Neural-network predictions for real and hypothetical materials (not calculations).

Al₃Ni₂ (P3̄m1)
functional: ML-PBEsol+SOC
phonon-limited resistivity at 300 K: 5.4 μΩ cm

AsCu₃MoN₂Ni (P422)
functional: ML-r2SCAN
phonon-limited resistivity at 300 K: 42.9 μΩ cm

C₄CrGa₄Mn₁₈V (P3m1)
functional: ML-r2SCAN
phonon-limited resistivity at 300 K: 113 μΩ cm

Sc2TcAu (Fm-3m)
functional: ML-r2SCAN
phonon-limited resistivity at 300 K: 13.9 μΩ cm